About these data: all values are estimated by a machine-learned model of the named method and are neither calculated nor measured. Some random noise has been added.

Our ML-HSE06 estimate of the defect-pair binding energy (all species neutral, positive for attraction) for a pair of adjacent defects in Ge comprising Al at an interstitial site and B on a host lattice site is 1.3 eV.
Note that the ML-r2SCAN interfacial segregation energy (energy at the preferred interface site, taking the semiconductor interior as zero) for Si substituting for Ge at the interface that Ge(001) forms with YSi (remark: an idealized interface) is about -0.2 eV.
Density functional theory with ML-r2SCAN puts the segregation energy (final minus initial energy as the dopant leaves the semiconductor interior for the best interface site) for an interstitial Cu atom at the boundary between Si(001) and a film of Na (bcc) (remark: an idealized interface) at -1.03 eV.
The entry for the Mn interstitial paired with one Ni atom in an interstitial position at nearest-neighbour distance in bixbyite Sc2O3 records the ML-HSE06 defect binding energy (pair and separate parts all uncharged, positive means bound) as 1.2 eV.
The pair binding strength (energy by which the neutral pair lies below its separate neutral constituents) that ML-HSE06 assigns to the nearest-neighbour configuration of the Zn_i defect and a single Br atom replacing O in hafnon, HfSiO4 is about -1.16 eV.
The ML-r2SCAN data give the segregation energy (best interface site versus semiconductor bulk, negative values favour pile-up) for the Zn_Ge substitutional defect at the boundary between Ge(001) and a film of Sc5Si3 (remark: an idealized interface) as -1.2 eV.
For Ru at a site normally held by Ge immediately neighbouring substitutional Mo in germanium (remark: all defects neutral), the pairwise binding energy at the ML-HSE06 level of theory is about 1.04 eV.
Turning to interstitial S and the Ti_i defect in adjacent positions in the GaN lattice, the ML-HSE06 binding energy (drop in energy from two distant neutral defects to one neutral pair) amounts to 3.3 eV.
Using ML-r2SCAN, we find that the work of separation (relaxed separated slabs minus the joined interface, per unit area, with the impurity on its preferred side) for the Ir(111)-on-ZrO2(-111) (baddeleyite structure) interface carrying 0.86 ML of B (remark: not checked against measurements) is 1.6 J/m2.
Our ML-HSE06 estimate of the stepwise interstitial binding energy for interstitial Nb bound to a cluster of two As substituted next to a vacancy in Si (remark: all defects neutral) is about 2.0 eV.
Checked the ML-HSE06 binding energy for vanadium substituting for Si as a nearest neighbour of Na on the Ge sublattice in SiGe (remark: all defects neutral) and got 2.7 eV.
When a single Sb atom replacing Si directly beside substitutional O on the Ge site in SiGe, ordered as zinc blende (the real alloy is random) is treated with ML-HSE06, the defect-pair binding energy (all species neutral, positive for attraction) is 1.5 eV.
For a pair of adjacent defects in Si (Fd-3m) comprising C at an interstitial site and Co occupying one Si site, the ML-HSE06 pair stabilization energy (energy saved by combining two neutral defects into a neutral complex) is 2.04 eV.
Going by ML-r2SCAN, the relaxed interfacial work of separation for TiN(001) deposited over 1.0e15 atoms/cm² of Mn on α-MoB-type WB(112) (remark: not checked against measurements) should be 2.5 J/m².
ML-r2SCAN+rVV10 predicts the interfacial work of separation (both surfaces relaxed, impurity retained by the one that binds it more strongly) for a film of Au(111) on Ti-ended TiB2(0001) (aluminium diboride structure) with a sheet density of 1.4e15 Zr atoms per cm² at the interface (remark: this method has passed no lab check, and failed one on pairs that react) to be 4.8 J/m2.
The cluster binding energy (isolated neutral vacancy and dopants minus the neutral cluster) that ML-HSE06 assigns to a monovacancy with one Ga and three Be substituted in its first shell in Si (Fd-3m) is 5.7 eV.
With exchange and correlation described by ML-HSE06, the binding energy for substitutional Ba paired with the C interstitial at nearest-neighbour distance in Si (Fd-3m) (remark: all defects neutral) is 2.05 eV.
